Estimated by a model fitted to DFT

estimated r²SCAN+rVV10 run on P42/mnm MoO2(101)/P-6m2 WC(11-20) finished: ideal work of separation = 4.01 J/m^2
estimated r²SCAN+rVV10 run on Fm-3m CaO(100)/R-3m KLaTe2(0001) finished: ideal work of separation = 0.24 J/m^2
estimated r²SCAN+rVV10 run on P63/mmc K3Sb(10-10)/I41/amd TaBO4(100) finished: ideal work of separation = 0.64 J/m^2
estimated r²SCAN+rVV10 run on P21/c MoO2(100)/Cmcm TaB(111) finished: ideal work of separation = 2.63 J/m^2